Machine-learning estimates, not calculations

At the surrogate r²SCAN+rVV10 level, Pnma SrNbO3(010) on P4/nmm HfSiS(001) shows a work of separation per unit area of 1.2 J m-2.
At the surrogate r²SCAN+rVV10 level, fcc silver(110) deposited on trigonal Ni2In3(10-10) shows a work of separation per unit area of 2 J m-2.
According to surrogate r²SCAN+rVV10, F-43m LuNiSb(110) on P-62m NaO(10-10) has a work of separation per unit area of 2.1 J m-2.
At the surrogate r²SCAN+rVV10 level, Pm-3m YAg(100) on Pnma BaBr2(100) (remark: this method failed a lab check: work of separation) shows a work of separation per unit area of 0.7 J m-2.
According to surrogate r²SCAN+rVV10, tetragonal iron platinum (001) deposited on L21 Co2FeAl(100) has a work of separation per unit area of 5.9 J m-2.
According to surrogate r²SCAN+rVV10, hexagonal Ru7B3(10-10) deposited on cubic TiW(100) [bcc (100)] has a work of separation per unit area of 5.5 J m-2.
According to surrogate r²SCAN+rVV10, Ru(0001) on ZnF2(110) (rutile structure) (remark: this method failed a lab check: a work of adhesion's change between two substrates) has an interface separation energy of 0.9 J m-2.
At the surrogate r²SCAN+rVV10 level, Cmcm LaRh(010) on P-3m1 La2O2S(0001) (remark: this method failed a lab check: work of separation) shows a work of separation per unit area of 0.8 J m-2.
According to surrogate r²SCAN+rVV10, cubic MgAg(110) deposited on cubic SrMg(111) has a work of separation per unit area of 1.5 J m-2.
At the surrogate r²SCAN+rVV10 level, Fm-3m Al(111) on I4/mmm HfH2(112) shows a work of separation per unit area of 2.1 J m-2.
According to surrogate r²SCAN+rVV10, α-Pt2Si(101) deposited on cubic silver oxide (100) (remark: this method failed a lab check: work of separation) has a work of separation per unit area of 2 J m-2.
According to surrogate r²SCAN+rVV10, cubic HoTl(110) deposited on α-V3S(100) has a work of separation per unit area of 2.8 J m-2.